Surrogate-model predictions

ML-estimated r²SCAN+rVV10 run on I4/mmm Ba2SnO4(001) on Fm-3m Li2S(111) finished: separation work = 0.7 J/m2
ML-estimated r²SCAN+rVV10 run on B2 YbIn (110)/hexagonal V2AlC (0001) interface finished: separation work = 3.1 J/m2